Machine-learning estimates, not calculations

ML-predicted HSE06 gives Ag on C's site next to interstitial Si in 4H-SiC a binding energy (positive if they attract) (Fermi level at mid-gap) of 3.26 eV.

ML-predicted HSE06 predicts that a complex of chlorine replacing a nitrogen atom and sulfur in place of one nitrogen atom in c-BN has a binding energy (positive if they attract) (Cl_N(+2) + S_N(+1) → Cl_N–S_N(+3)) of -1.57 eV.